Rough figures, taken from calculations and perturbed at random.

The predicted hole barrier from the first layer into the second for GaSb/In$_{0.375}$Al$_{0.625}$As$_{0.5}$Sb$_{0.5}$ on a (001) GaSb substrate, using approximate HSE06+SOC, is about 0.39 eV.
What does approximate HSE06+SOC give for the hole barrier from the first layer into the second of Zn0.3125Cd0.6875S0.625Te0.375/GaSb on GaSb(110)? -1.2 eV.
Q: What is the approximate HSE06+SOC hole barrier from the first layer into the second for In$_{0.4375}$Ga$_{0.5625}$As$_{0.8125}$P$_{0.1875}$/InP on a (001) InP substrate? A: about 0.37 eV.
The table lists the approximate HSE06+SOC hole barrier from the first layer into the second for Ga$_{0.25}$Al$_{0.75}$Sb/InSb$_{0.625}$As$_{0.375}$ on a (001) In$_{0.3125}$Al$_{0.6875}$Sb substrate (remark: a layer has next to no gap) as -0.19 eV.
With approximate HSE06+SOC, the hole barrier from the first layer into the second for Ge$_{0.96875}$Si$_{0.03125}$/AlSb$_{0.4375}$P$_{0.5625}$ on a (110) MgS$_{0.9375}$Se$_{0.0625}$ substrate is 0.9 eV.
Based on approximate dielectric-dependent hybrid+SOC, the hole barrier from the first layer into the second for KNbO$_3$/LaIn$_{0.75}$Al$_{0.25}$O$_3$ on a (001) Ba$_{0.5}$Pb$_{0.5}$TiO$_3$ substrate is estimated at -0.23 eV.
Within the approximate HSE06+SOC approximation, the hole barrier from the first layer into the second for ZnSe/Zn0.3125Mg0.6875Se on GaAs(110) takes the value about 0.42 eV.
Approximate HSE06+SOC predicts the hole barrier from the first layer into the second for InP/In$_{0.75}$Al$_{0.25}$As$_{0.4375}$P$_{0.5625}$ on a (001) InP substrate to be -0.2 eV.
If approximate HSE06+SOC is used for Ge/Zn$_{0.625}$Hg$_{0.375}$S on a (110) GaAs substrate, the resulting hole barrier from the first layer into the second is 1.37 eV.
Density functional theory with approximate HSE06+SOC puts the hole barrier from the first layer into the second for Al$_{0.5625}$Ga$_{0.4375}$As$_{0.9375}$Sb$_{0.0625}$/GaAs on a (001) In$_{0.875}$Al$_{0.125}$P substrate at -0.6 eV.
Within the approximate HSE06+SOC approximation, the hole barrier from the first layer into the second for In$_{0.875}$Al$_{0.125}$As$_{0.125}$P$_{0.875}$/In$_{0.5625}$Al$_{0.0625}$Ga$_{0.375}$As$_{0.5625}$P$_{0.4375}$ on a (001) InP substrate takes the value about -0.29 eV.
For the hole barrier from the first layer into the second of GaP$_{0.125}$As$_{0.875}$/Ga$_{0.25}$In$_{0.75}$P on a (001) GaAs substrate, approximate HSE06+SOC yields about 0.2 eV.
Result for In0.25Ga0.75As0.5625P0.4375/In0.3125Al0.4375Ga0.25As0.625P0.375 on GaAs(001), approximate HSE06+SOC level, hole barrier from the first layer into the second: 0.30 eV.
